Surrogate-model predictions for real and hypothetical materials (not simulated directly)

amorphous Co71Zn29; ML-r2SCAN meta-GGA (remark: a learned potential made the glass); ρ: 8.58 g/cm3
CoNi3Cu (11-20) surface in R3m; ML-r2SCAN meta-GGA; work function: 4.89 eV
fcc Al, Mn at infinite dilution; ML-r2SCAN meta-GGA; solution energy referenced to the solute's elemental chemical potential: -0.61 eV
amorphous Ge37As18Se45; ML-r²SCAN+rVV10 (remark: a learned potential made the glass); energy of formation ΔEf: -0.09 eV per atom
Bi(01-12)/single-layer MoTe2; ML-r²SCAN+rVV10; Wad (unrelaxed): 0.36 J/m^2
amorphous 61.3La2O3–38.7SrO (mol%); ML-r²SCAN+rVV10 (remark: a learned potential made the glass); E-modulus: 66 GPa
SrBiO2Br in Cmcm; ML-r2SCAN meta-GGA; optical permittivity ε_opt: 4.04
Sr2In6P6Pt7 (10-10) surface in P3m1; ML-r2SCAN meta-GGA; surface energy per unit area: 0.93 J/m^2
MgS2O7 in P-1; ML-r2SCAN meta-GGA; bulk modulus K: 32.7 GPa
Y2PtGa3Al2 in P2/m; ML-r2SCAN meta-GGA; plasma frequency ωp: 3.86 eV
Zn2Re2H16C14O7 in R3m; ML-r²SCAN+rVV10; modulus of rigidity (G): 9.5 GPa
CaF2(110) [Fm-3m] contacted by NiSb(10-10) [P63/mmc], fit 3; ML-r²SCAN+rVV10 with HSE06 band edges (remark: this method failed a lab check); Schottky barrier Φn: 4.98 eV
CdC2N4H8S2Cl2 (010) surface in Pnma; ML-r²SCAN+rVV10; E_vac − E_VBM: 6.60 eV
PbBe2Si2O7 in Pmn21; ML-r2SCAN meta-GGA; estimated band gap: 4.92 eV
RuAl(110)/single-layer GaSe; ML-r²SCAN+rVV10 with HSE06 band edges (remark: this method failed a lab check); Schottky barrier Φn: 1.00 eV
NiTe2 in Pa-3; ML-r2SCAN meta-GGA; plasma frequency ωp: 1.84 eV
amorphous Sb77Al15Sc8 oxide; an ML model of a learned potential; ρ: 4.25 g/cm3
Co(111) [Fm-3m]/GeTe(100) [Fm-3m] junction; ML-r²SCAN+rVV10 (remark: this method failed a lab check); work of separation (WoS): 2.00 J/m^2
Y3Si2P8C6 in P4/mbm; ML-r²SCAN+rVV10; estimated band gap: 0.00 eV
Rh4H5N9Zn in P21/c; ML-r²SCAN+rVV10; bulk modulus K: 104 GPa
Nb(110) on NiGe(111) (MnP structure); ML-r²SCAN+rVV10 (remark: this method failed a lab check); interfacial cleavage energy: 3.71 J/m^2
amorphous 66.7SiO2–25.8MgO–7.5Ta2O5 (mol%); an ML model of a learned potential; ρ: 3.21 g/cm3
YNi2Ga in Pmma, Y/Ni site exchange, charge: 0; ML-r2SCAN meta-GGA; formation energy of a close antisite pair: 2.88 eV
I41/a ZrGeO4(112) on I4/mmm Dy2O2Te(103); ML-r²SCAN+rVV10 with HSE06 band edges (remark: 4f levels left out); VBO (film relative to the substrate): -3.29 eV